Surrogate-model predictions

| Formula | Space group | Case | Theory | Remark | Result |
|---|---|---|---|---|---|
| bixbyite In2O3 | Ia-3 | N on O's site next to interstitial Li | ML-HSE06 | shallow levels aren't counted | transition level above valence band (+3/+2) 1.13 eV |
| zircon-type HfSiO<sub>4</sub> | I4<sub>1</sub>/amd, #141 | interstitial ruthenium (Ru<sub>i</sub>) diffusion, net charge +4 | surrogate r2SCAN | - | migration barrier 1.53 eV |
| monoclinic HfZrO<sub>4</sub> | Pc, #7 | zinc–beryllium complex (ZnHf–BeZr), an ordered alloy | estimated HSE06 | - | binding energy (positive if they attract) (Be_Zr(-2) + Zn_Hf(-2) → Be_Zr–Zn_Hf(-4)) -0.23 eV |
| wurtzite AlN | P63mc | Fe on Al's site next to S on N's site | surrogate HSE06 | - | binding energy (positive if they attract) (Fe_Al(-1) + S_N(0) → Fe_Al–S_N(-1)) 0.93 eV |